Estimates from a network trained on simulations for known or invented materials (not simulated directly).

Crystal	Space group	Theory	Remark	Result
GaAs/GaP<sub>0.3125</sub>As<sub>0.6875</sub> heterojunction on a (001) Ge substrate	-	ML-HSE06 + SOC	this method failed a lab check	hole barrier from the first layer into the second 0.07 eV
CuSi<sub>2</sub>SbRu<sub>4</sub>	No. 31	ML-HSE06	-	estimated band gap 0.00 eV
a-ZrO<sub>2</sub>-ZnO (molar ratio 89:11)	-	ML-r2SCAN+rVV10	a learned potential made the glass	formation energy -3.51 eV/atom
YInO<sub>3</sub>/Y<sub>0.5</sub>Bi<sub>0.5</sub>Ga<sub>0.75</sub>Lu<sub>0.25</sub>O<sub>3</sub> heterojunction on a (001) SrTiO<sub>3</sub> substrate	-	an ML model of a dielectric-dependent hybrid + SOC	this method failed a lab check	electron barrier from the first layer into the second -0.04 eV